Surrogate-model predictions

Crystal; Method; Remark; Work of separation per unit area [J/m²]
P-6m2 WC(11-20) on R3m NiS(11-20); surrogate r²SCAN+rVV10; -; 2.8
I4/mcm Ta2B(101) on P63/mmc Al5C3N(0001); surrogate r²SCAN+rVV10; this method failed a lab check: work of separation; 2.7
YbIn (110) [Pm-3m] on top of SmRh (110) [Pm-3m]; surrogate r²SCAN+rVV10; -; 2.04
P63/mmc Os(10-11) on P63/mmc La(0001); surrogate r²SCAN+rVV10; -; 4.02